Estimates for ideal, clean interfaces

P6₃/mmc PtSb(10-10) on top of C2/m Nb₂Se(100)
functional: ML-estimated r²SCAN+rVV10
work of separation: 1.35 J m⁻²

Fd-3m LiGa(111) on top of P6₂22 NbSi₂(0001)
functional: ML-estimated r²SCAN+rVV10
work of separation: 1.47 J m⁻²